Estimated by a model fitted to DFT

film of V2Se9 (110) on InS (101); ML-r²SCAN+rVV10; work of separation: 0.36 J/m²
film of ScSe (100) on Cu2HgSiTe4 (001); ML-r²SCAN+rVV10 (remark: this method failed a lab check: work of separation); work of separation: 0.52 J/m²
film of CdCN2 (01-12) on tetragonal ZrO2 (001); ML-r²SCAN+rVV10; work of separation: 1.1 J/m²
film of V (100) on Hf (10-10); ML-r²SCAN+rVV10; work of separation: 3.96 J/m²
Pm-3m TmTl(111) on P4/nmm BiOF(001); ML-r²SCAN+rVV10 (remark: this method failed a lab check: work of separation); work of separation: 1.86 J/m²
film of NbO (100) on Ca4Sb2O (001); ML-r²SCAN+rVV10 (remark: this method failed a lab check: work of separation); work of separation: 1.15 J/m²
film of BaAg2 (011) on Sc3InN (110); ML-r²SCAN+rVV10; work of separation: 1.64 J/m²
film of CaO (100) on KI (100); ML-r²SCAN+rVV10; work of separation: 0.28 J/m²
film of LaMg3 (111) on AuSn4 (010); ML-r²SCAN+rVV10; work of separation: 2.14 J/m²
film of Ta (110) on ZnWO4 (010); ML-r²SCAN+rVV10 (remark: this method failed a lab check: work of separation); work of separation: 2.18 J/m²
film of HfSiS (001) on Th3N4 (0001); ML-r²SCAN+rVV10 (remark: this method failed a lab check: work of separation); work of separation: 0.71 J/m²
film of BaNbO3 (100) on InSb (100); ML-r²SCAN+rVV10 (remark: this method failed a lab check: work of separation); work of separation: 0.99 J/m²
film of Ti (10-10) on CuS (0001); ML-r²SCAN+rVV10; work of separation: 4.54 J/m²
CoAl(110) on HfN(110) (rock salt structure); ML-r²SCAN+rVV10 (remark: this method has passed no lab check, and failed one on pairs that react); work of separation: 3.45 J/m²
Be (0001)/4H-structured SiC (10−10); ML-r²SCAN+rVV10 (remark: this method failed its lab check); work of separation: 2.69 J/m²
film of ZrS2 (0001) on Bi2Se3 (0001); ML-r²SCAN+rVV10; work of separation: 0.24 J/m²
Cmcm HfSi2(001) on Pnma PtGe(001); ML-r²SCAN+rVV10; work of separation: 2.22 J/m²
film of CuTe (001) on TaRu (110); ML-r²SCAN+rVV10; work of separation: 1.92 J/m²
film of SnTe (100) on P (010); ML-r²SCAN+rVV10; work of separation: 0.39 J/m²
film of BaAgSb (10-10) on K2S3 (100); ML-r²SCAN+rVV10; work of separation: 0.77 J/m²
film of HfSi2 (010) on PdCu3 (111); ML-r²SCAN+rVV10; work of separation: 3.42 J/m²
film of MoB (001) on BaNbO3 (100); ML-r²SCAN+rVV10; work of separation: 2.19 J/m²
Pm-3m Ti3AlN(111) on P63/mmc Lu(0001); ML-r²SCAN+rVV10; work of separation: 3.44 J/m²
film of Cu2MgSiSe4 (010) on YCuS2 (100); ML-r²SCAN+rVV10; work of separation: 0.75 J/m²